interface of In₀.₈₇₅Al₀.₁₂₅As₀.₁₈₇₅P₀.₈₁₂₅ with In₀.₃₁₂₅Al₀.₆₈₇₅As₀.₇₅P₀.₂₅ grown on In₀.₇₅Al₀.₂₅As(110) by ML-HSE06 + SOC (remark: this method failed a lab check) -> conduction band offset (In₀.₃₁₂₅Al₀.₆₈₇₅As₀.₇₅P₀.₂₅ relative to In₀.₈₇₅Al₀.₁₂₅As₀.₁₈₇₅P₀.₈₁₂₅) 0.37 eV
Al0.625Ga0.375As/GaAs0.375P0.5625Sb0.0625 on Ge(110) by ML-HSE06 + SOC (remark: this method failed a lab check) -> conduction band offset (GaAs₀.₃₇₅P₀.₅₆₂₅Sb₀.₀₆₂₅ relative to Al₀.₆₂₅Ga₀.₃₇₅As) -0.10 eV
interface of Al₀.₀₆₂₅Ga₀.₉₃₇₅As₀.₅Sb₀.₅ with AlSb₀.₇₅As₀.₂₅ grown on In₀.₆₈₇₅Ga₀.₃₁₂₅As(001) by ML-HSE06 + SOC (remark: this method failed a lab check) -> conduction band offset (AlAs₀.₂₅Sb₀.₇₅ relative to Al₀.₀₆₂₅Ga₀.₉₃₇₅As₀.₅Sb₀.₅) 0.47 eV
Cd0.125Zn0.875O/Al0.6875Ga0.3125N on Mg0.375Zn0.625O(0001) by ML-HSE06 + SOC (remark: this method failed a lab check) -> conduction band offset (Al₀.₆₈₇₅Ga₀.₃₁₂₅N relative to Cd₀.₁₂₅Zn₀.₈₇₅O) 1.45 eV
interface of Cd₀.₃₇₅Hg₀.₆₂₅Te with Al₀.₆₈₇₅In₀.₃₁₂₅As grown on MgSe₀.₃₁₂₅Te₀.₆₈₇₅(001) by ML-HSE06 + SOC (remark: this method failed a lab check) -> conduction band offset (In₀.₃₁₂₅Al₀.₆₈₇₅As relative to Hg₀.₆₂₅Cd₀.₃₇₅Te) 0.53 eV
interface of CdS with MgSe grown on In₀.₈₁₂₅Al₀.₁₈₇₅As(001) by ML-HSE06 + SOC (remark: this method failed a lab check) -> conduction band offset (MgSe relative to CdS) 1.21 eV
Al0.875Ga0.125As/Al0.1875Ga0.8125As0.3125Sb0.6875 on InP(001) by ML-HSE06 + SOC (remark: this method failed a lab check) -> conduction band offset (Al₀.₁₈₇₅Ga₀.₈₁₂₅As₀.₃₁₂₅Sb₀.₆₈₇₅ relative to Al₀.₈₇₅Ga₀.₁₂₅As) 0.14 eV
In0.0625Al0.9375As0.3125P0.6875/GaP on GaAs(001) by ML-HSE06 + SOC (remark: this method failed a lab check) -> conduction band offset (GaP relative to In₀.₀₆₂₅Al₀.₉₃₇₅As₀.₃₁₂₅P₀.₆₈₇₅) 0.16 eV
interface of GaAs with Ga₀.₉₃₇₅Al₀.₀₆₂₅As grown on AlAs(001) by ML-HSE06 + SOC (remark: this method failed a lab check) -> conduction band offset (Al₀.₀₆₂₅Ga₀.₉₃₇₅As relative to GaAs) 0.03 eV
interface of ZnTe with Al₀.₆₂₅Ga₀.₃₇₅As₀.₂₅Sb₀.₇₅ grown on Zn₀.₄₃₇₅Cd₀.₅₆₂₅Se(110) by ML-HSE06 + SOC (remark: this method failed a lab check) -> conduction band offset (Al₀.₆₂₅Ga₀.₃₇₅As₀.₂₅Sb₀.₇₅ relative to ZnTe) -0.36 eV
interface of Si with Ge₀.₂₁₈₇₅Si₀.₇₈₁₂₅ grown on Si₀.₂₅Ge₀.₇₅(001) by ML-HSE06 + SOC (remark: this method failed a lab check) -> conduction band offset (Si₀.₇₈₁₂₅Ge₀.₂₁₈₇₅ relative to Si) 0.17 eV
interface of Ge with GaAs₀.₀₆₂₅P₀.₈₁₂₅Sb₀.₁₂₅ grown on InP(110) by ML-HSE06 + SOC (remark: this method failed a lab check) -> conduction band offset (GaAs₀.₀₆₂₅P₀.₈₁₂₅Sb₀.₁₂₅ relative to Ge) 0.29 eV
interface of In₀.₂₅Al₀.₄₃₇₅Ga₀.₃₁₂₅As with InP grown on InP(001) by ML-HSE06 + SOC (remark: this method failed a lab check) -> conduction band offset (InP relative to In₀.₂₅Al₀.₄₃₇₅Ga₀.₃₁₂₅As) -0.20 eV
interface of Al₀.₈₇₅In₀.₁₂₅N with In₀.₁₂₅Al₀.₄₃₇₅Ga₀.₄₃₇₅N grown on AlN(0001) by ML-HSE06 + SOC (remark: this method failed a lab check) -> conduction band offset (In₀.₁₂₅Al₀.₄₃₇₅Ga₀.₄₃₇₅N relative to In₀.₁₂₅Al₀.₈₇₅N) -0.53 eV
interface of Ge₀.₆₅₆₂₅Si₀.₃₄₃₇₅ with Au₀.₀₉₃₇₅Ge₀.₉₀₆₂₅ grown on Si₀.₇₅Ge₀.₂₅(110) by ML-HSE06 + SOC (remark: this method failed a lab check) -> conduction band offset (Ge₀.₉₀₆₂₅Au₀.₀₉₃₇₅ relative to Si₀.₃₄₃₇₅Ge₀.₆₅₆₂₅) -0.15 eV
MgS0.6875Se0.3125/Si0.4375Ge0.5625 on GaAs(001) by ML-HSE06 + SOC (remark: this method failed a lab check) -> conduction band offset (Si₀.₄₃₇₅Ge₀.₅₆₂₅ relative to MgS₀.₆₈₇₅Se₀.₃₁₂₅) -0.45 eV